* MgSe₀.₅S₀.₅–In₀.₃₁₂₅Al₀.₄₃₇₅Ga₀.₂₅As heterointerface (substrate: In₀.₂₅Al₀.₇₅As(001)): ML-HSE06+SOC (remark: this method failed a lab check) barrier height for electrons going from the first layer to the second layer -0.42 eV
* GaAs0.0625Sb0.9375/In0.875Al0.125Sb on GaAs(110): ML-HSE06+SOC (remark: this method failed a lab check) barrier height for electrons going from the first layer to the second layer -0.32 eV
* Hg0.25Mg0.75Se/Al0.5625Ga0.4375Sb on GaSb(001): ML-HSE06+SOC (remark: this method failed a lab check) barrier height for electrons going from the first layer to the second layer 0.82 eV
* In₀.₀₆₂₅Ga₀.₉₃₇₅As₀.₇₅P₀.₂₅–Al₀.₉₃₇₅Ga₀.₀₆₂₅As₀.₉₃₇₅Sb₀.₀₆₂₅ heterointerface (substrate: GaAs(110)): ML-HSE06+SOC (remark: this method failed a lab check) barrier height for electrons going from the first layer to the second layer 0.05 eV
* Ge₀.₁₅₆₂₅Si₀.₈₄₃₇₅–AlAs heterointerface (substrate: Ge(110)): ML-HSE06+SOC (remark: this method failed a lab check) barrier height for electrons going from the first layer to the second layer 0.36 eV
* GaSb₀.₅₆₂₅As₀.₄₃₇₅–AlAs heterointerface (substrate: In₀.₅Ga₀.₅As(001)): ML-HSE06+SOC (remark: this method failed a lab check) barrier height for electrons going from the first layer to the second layer 0.04 eV
* In0.5Al0.5P/In0.5Al0.3125Ga0.1875P on GaAs(001): ML-HSE06+SOC (remark: this method failed a lab check) barrier height for electrons going from the first layer to the second layer 0.11 eV
* Cd₀.₄₃₇₅Zn₀.₅₆₂₅Se–AlP heterointerface (substrate: GaAs(001)): ML-HSE06+SOC (remark: this method failed a lab check) barrier height for electrons going from the first layer to the second layer 0.10 eV
* In0.9375Al0.0625As0.875Sb0.125/AlSb on InP(001): ML-HSE06+SOC (remark: this method failed a lab check) barrier height for electrons going from the first layer to the second layer 0.95 eV
* CdSe₀.₃₁₂₅S₀.₆₈₇₅–Al₀.₃₁₂₅In₀.₆₈₇₅As heterointerface (substrate: GaSb(110)): ML-HSE06+SOC (remark: this method failed a lab check) barrier height for electrons going from the first layer to the second layer 0.04 eV
* GaSb–In₀.₅₆₂₅Ga₀.₄₃₇₅As₀.₃₇₅Sb₀.₆₂₅ heterointerface (substrate: GaSb(001)): ML-HSE06+SOC (remark: this method failed a lab check) barrier height for electrons going from the first layer to the second layer -0.48 eV
* GaP₀.₀₆₂₅As₀.₉₃₇₅–Al₀.₄₃₇₅In₀.₅₆₂₅P heterointerface (substrate: GaAs(001)): ML-HSE06+SOC (remark: this method failed a lab check) barrier height for electrons going from the first layer to the second layer 0.17 eV